The V_Co× defect in Co3CuP8 in Pm-3m, cubic (Co-rich growth conditions) was studied in ML-DFT-r2SCAN, where its formation energy equals 2.89 eV.
amorphous Si68Mg26Al6 oxide was studied in ML-r²SCAN with HSE06's shift (remark: a learned potential made the glass; this method failed a lab check), where its predicted Tauc gap equals 6.36 eV.
Within ML-DFT-r2SCAN, the (0 1 0) face of LuFe2BC in Cmcm, orthorhombic is found to have a surface energy of 2.38 J/m².
Within ML-r²SCAN+rVV10 with HSE06 band edges, P-3m1 Ge2As2Te5(0001) on P63/mmc WSe2(0001) is found to have a valence offset (film less substrate) of 0.35 eV.